ML-r2SCAN gives La₈Zn₃Ni₆Sn₆ (Cmmm, no. 65) an enthalpy of formation of -0.62 eV per atom. ML-r2SCAN+rVV10 with HSE06 band edges gives CuAl₂ (101) on an orthorhombic perovskite BaTiO₃ (100) substrate (remark: this method failed a lab check) an n-type SBH of 0.20 eV. ML-r2SCAN with HSE06 band edges gives a substitutional C impurity at the N site in Sr₅Ge₂N₆ (C2/c, no. 15) (remark: further charges may be stable) an E(1+/0) - E_VBM of 0.35 eV. ML-r2SCAN+rVV10 predicts that amorphous GeO₂-HfO₂-MgO-Bi₂O₃ (molar ratio 55.1:22.4:20.4:2) (remark: a learned potential made the glass) has a density ρ of 5.54 g/cm³.